{"formula": "BaBi2O4", "sg": "C2/m", "case": "(100) surface", "xc": "ML-r²SCAN", "valence band maximum below the vacuum level [eV]": 4.8}
{"formula": "iron (110) on a magnesium oxide (110) substrate", "xc": "ML-r2SCAN+rVV10 with HSE06 band edges", "electron injection barrier [eV]": 2.8}
{"formula": "CsLiO", "sg": "P21/c", "xc": "ML-r2SCAN+rVV10", "average electron effective mass [mₑ]": 0.5}
{"formula": "PdIr3B4", "sg": "P63/m", "case": "B–Ir antisite pair, charge: 0", "xc": "ML-r²SCAN", "ΔE for site exchange of a nearby atom pair [eV]": 2.7}